Within ML-r2SCAN+rVV10, a (210) slab of Sr$_{3}$NF$_{3}$ (Pm$\bar{3}$m) is found to have a surface energy of 0.84 J/m2.
Within ML-r²SCAN, Lu$_{0.62}$La$_{0.38}$O$_{1.225}$N$_{0.183}$ glass (remark: a learned potential made the glass) is found to have a static dielectric constant of 20.4.
1L-Bi$_{2}$Se$_{3}$ contacted by cobalt disilicide (111) was studied in ML-r2SCAN+rVV10 with HSE06 band edges (remark: this method failed a lab check), where its electron barrier equals -0.55 eV.
Within ML-r²SCAN, Ba$_{2}$CaPt$_{3}$O$_{6}$ (Fmmm) (300 K) is found to have an isotopically pure lattice thermal conductivity of 2.08 W/(m K).
Within ML-r2SCAN+rVV10, two-layer GePbS$_{3}$ (remark: this method failed a lab check) is found to have a work of separation of 0.292 J/m².
the In$_{0.0625}$Ga$_{0.9375}$As$_{0.75}$P$_{0.25}$/In$_{x}$Al$_{1-x}$P (x = 0.5) heterojunction on GaAs(110) was studied in ML-HSE06 + SOC (remark: this method failed a lab check), where its electron barrier from the first layer into the second equals 0.08 eV.
the Ba$_{x}$Ca$_{1-x}$HfO$_{3}$ (x = 0.5)/potassium niobate heterojunction on SrTiO$_{3}$(001) was studied in an ML model of a dielectric-dependent hybrid + SOC (remark: this method failed a lab check), where its hole barrier from the first layer into the second equals -0.18 eV.
Within ML-HSE06 on a learned potential's paths, migration of the cobalt vacancy in cobalt monosulfide (Pnma) (ion charge: 2, path: the easiest) is found to have a migration barrier of 1.43 eV.
CaNi$_{2}$Al$_{3}$ (Cmcm) was studied in ML-r²SCAN, where its formation energy equals -0.54 eV/atom.
Within ML-HSE06 + SOC, the In$_{0.125}$Ga$_{0.875}$As$_{0.25}$Sb$_{0.75}$/Al$_{0.875}$Ga$_{0.125}$As$_{0.375}$Sb$_{0.625}$ heterojunction on GaAs(001) (remark: this method failed a lab check) is found to have an electron barrier from the first layer into the second of -0.06 eV.
(In$_{2}$O$_{3}$)$_{0.449}$(WO$_{3}$)$_{0.232}$(SnO$_{2}$)$_{0.188}$(ZnO)$_{0.13}$ glass was studied in ML-r2SCAN with HSE06's shift (remark: a learned potential made the glass; this method failed a lab check), where its estimated Tauc gap equals 3.07 eV.
Within ML-r²SCAN, cadmium telluride (110) covered by LaIr$_{5}$ is found to have an interface energy of -0.35 J/m².
Within ML-r2SCAN+rVV10, the copper(001)/anatase-type titanium dioxide (001) interface (remark: this method failed a lab check) is found to have a work of separation of 1.20 J/m².
SrCa$_{2}$Ag$_{2}$Bi$_{2}$Te$_{7}$ (P3m1) was studied in ML-r2SCAN+rVV10, where its shear modulus equals 18.9 GPa.
The (010) surface of AuSn4 (Ccce) was studied in an ML model of the study of adsorption in HSE06 (starting from r2SCAN+rVV10's structures), where its adsorption energy of H by HSE06 equals 0.45 eV.
MgYZrN$_{3}$ (R3m) was studied in ML-HSE, where its estimated band gap equals 2.28 eV.
Within ML-PBE0, Ba3ZnO4 (Amm2) is found to have an electronic permittivity of 3.74.
Within ML-r2SCAN+rVV10, Ge$_{21}$Sb$_{34}$Se$_{45}$ glass (remark: a learned potential made the glass) is found to have a formation energy of -0.09 eV/atom.
ScHfSbO$_{6}$ (P312) was studied in ML-r2SCAN+U, where its shear modulus equals 94 GPa.
Li$_{6}$Hf$_{2}$SnS$_{9}$ (Cm) was studied in ML-r²SCAN, where its mean electron effective mass equals 0.60 m_e.
Within ML-r²SCAN, a (011) slab of Ta$_{2}$CoB$_{2}$ (Immm) is found to have a work function of 4.15 eV.
the rhodium(001)/Ta-terminated ditantalum nitride (0001) interface was studied in ML-r2SCAN+rVV10 (remark: this method failed a lab check), where its work of separation equals 6.59 J/m².
A (010) slab of Cd$_{2}$H$_{6}$O$_{6}$P$_{2}$Pu (P2$_{1}$/c) (from the bulk band edges) was studied in ML-HSE, where its ionization energy equals 6.97 eV.
Within ML-r2SCAN+rVV10, monolayer MoTe2 on Mo(100) is found to have a unrelaxed work of separation of 2.05 J/m².